At the ML model of the study of a defect (r2SCAN, against HSE06's band edges) level, a Li_Zn center in ZnH2C4S4 (C2/c, No. 15) (remark: further charges may be stable) shows a mid-gap defect formation energy in the most favourable chemical-potential limit of 0.35 eV. At the ML-r2SCAN with HSE06 band edges level, a V_Mg center in Sc2MgGeO6 (R-3, No. 148) (at the defect's most favorable μ limit) (remark: further charges may be stable) shows a formation energy with the Fermi level at midgap of 0.87 eV. At the ML-r2SCAN+rVV10 with HSE06 band edges level, a V_Sn center in SnGeTe2 (Cc, No. 9) (at the defect's most favorable μ limit) (remark: further charges may be stable) shows a formation energy with the Fermi level at midgap of -0.46 eV. At the ML-r2SCAN with HSE06 band edges level, an O_i center in La3AcO4Cl4 (Pmm2, No. 25) (at the defect's most favorable μ limit) (remark: further charges may be stable) shows a formation energy with the Fermi level at midgap of 1.53 eV. At the ML model of the study of a defect (r2SCAN, against HSE06's band edges, with one trapped carrier's self-interaction removed) level, Br on O's site in K4Rb2MgV2O8Te (P-3m1) (remark: further charges may be stable) shows a mid-gap defect formation energy in the most favourable chemical-potential limit of 1.81 eV. At the ML model of the study of a defect (r2SCAN, against HSE06's band edges) level, a Zn_Li center in Li2BaGeSe2S2 (C2, No. 5) (remark: further charges may be stable) shows a mid-gap defect formation energy in the most favourable chemical-potential limit of 0.45 eV. According to ML-r2SCAN with HSE06 band edges, a V_O center in SrAcAlTiO6 (P4_2/mmc, No. 131) (at the defect's most favorable μ limit) (remark: further charges may be stable) has a formation energy with the Fermi level at midgap of -1.85 eV. At the ML model of the study of a defect (r2SCAN+rVV10, against HSE06's band edges) level, a Zr_Ga center in InGaN2 (Pc, No. 7) (remark: further charges may be stable) shows a mid-gap defect formation energy in the most favourable chemical-potential limit of -0.30 eV. According to ML-r2SCAN+rVV10 with HSE06 band edges, a V_Si center in MgSi2Se5 (C2/c, No. 15) (at the defect's most favorable μ limit) (remark: further charges may be stable) has a formation energy with the Fermi level at midgap of 1.62 eV. According to an ML model of the study of a defect (r2SCAN+rVV10, against HSE06's band edges), interstitial N in ZnSb2 (I4122) (remark: further charges may be stable) has a mid-gap defect formation energy in the most favourable chemical-potential limit of 2.68 eV. According to ML-r2SCAN with HSE06 band edges, a Tl_Si center in Ti8OsSi15O48 (P1, No. 1) (at the defect's most favorable μ limit) (remark: further charges may be stable) has a formation energy with the Fermi level at midgap of 2.18 eV. At the ML-r2SCAN with HSE06 band edges level, a Ga_N center in AcCe4GaP6N16 (P-1, No. 2) (at the defect's most favorable μ limit) (remark: further charges may be stable) shows a formation energy with the Fermi level at midgap of 4.36 eV. According to ML-r2SCAN with HSE06 band edges, Hf on Sc's site in YScO2Se (P21/m) (in the growth that favours it most) (remark: further charges may be stable) has a formation energy with the Fermi level at midgap of -0.67 eV. At the ML-r2SCAN with HSE06 band edges level, P on Se's site in BaB2Se6 (Cmce) (in the growth that favours it most) (remark: further charges may be stable) shows a formation energy with the Fermi level at midgap of 1.63 eV. At the ML-r2SCAN+rVV10 with HSE06 band edges level, a V_Ag center in Ag2SnTe2S (Cmc2_1, No. 36) (at the defect's most favorable μ limit) (remark: further charges may be stable) shows a formation energy with the Fermi level at midgap of 0.31 eV. According to ML-r2SCAN+rVV10 with HSE06 band edges, Mg on Hg's site in HgIn4P4S (R3m) (in the growth that favours it most) (remark: further charges may be stable) has a formation energy with the Fermi level at midgap of 0.46 eV. According to ML-r2SCAN with HSE06 band edges, a Co_B center in CaB2C2 (I4/mcm, No. 140) (at the defect's most favorable μ limit) (remark: further charges may be stable) has a formation energy with the Fermi level at midgap of 3.15 eV. According to ML-r2SCAN+rVV10 with HSE06 band edges, a Sr_Te center in InTe (R3m, No. 160) (at the defect's most favorable μ limit) (remark: further charges may be stable) has a formation energy with the Fermi level at midgap of 2.25 eV. According to ML-r2SCAN with HSE06 band edges, a Te_Se center in Cu2CdSiSe2Te2 (C2, No. 5) (at the defect's most favorable μ limit) (remark: further charges may be stable) has a formation energy with the Fermi level at midgap of 0.01 eV. At the ML-r2SCAN with HSE06 band edges level, a V_S center in LiCd2GaS4 (I-42m, No. 121) (at the defect's most favorable μ limit) (remark: further charges may be stable) shows a formation energy with the Fermi level at midgap of 1.56 eV. At the ML-r2SCAN with HSE06 band edges level, a Si_B center in B2O3 (Cmc2_1, No. 36) (at the defect's most favorable μ limit) (remark: further charges may be stable) shows a formation energy with the Fermi level at midgap of 2.46 eV. According to ML-r2SCAN with HSE06 band edges, a V_Al center in Mg2AuAlO4 (P2/m, No. 10) (at the defect's most favorable μ limit) (remark: further charges may be stable) has a formation energy with the Fermi level at midgap of 1.91 eV. According to ML-r2SCAN+rVV10 with HSE06 band edges, a Sn_Be center in ZnBeTe2 (Pmn2_1, No. 31) (at the defect's most favorable μ limit) (remark: further charges may be stable) has a formation energy with the Fermi level at midgap of 1.67 eV. According to ML-r2SCAN with HSE06 band edges, a Mg_Pr center in weberite-type Pr3NbO7 (at the defect's most favorable μ limit) (remark: further charges may be stable) has a formation energy with the Fermi level at midgap of 0.91 eV.